ML estimates

[ML-HSE] Ba2CaSi2O7 (space group P-421m), (102) surface, from the bulk band edges: ionization potential = 6.75 eV
[ML-HSE] Ba5Si3AgO12(001) surface (space group Pnma, orthorhombic), from the bulk band edges: ionization potential = 4.76 eV
[ML-r²SCAN] InCaAsO(102) surface (space group P4/nmm, tetragonal), from the bulk band edges: ionization potential = 4.19 eV
[ML-r²SCAN] CoAsCr(100) surface (space group P2_13, cubic), from the bulk band edges: ionization potential = 4.58 eV
[ML-r2SCAN+U] copper(II) pyrovanadate(100) surface (space group P2_1/c, monoclinic), from the bulk band edges: ionization potential = 7.66 eV
[ML-r²SCAN] Ca5Ta4O15(10-10) surface (space group P-3c1, trigonal), from the bulk band edges: ionization potential = 6.23 eV
[ML-HSE] BiGa3O6(131) surface (space group C2/m, monoclinic), from the bulk band edges: ionization potential = 7.17 eV
[ML-HSE] Ni2SnO4 (space group Imma), (101) surface, from the bulk band edges: ionization potential = 5.08 eV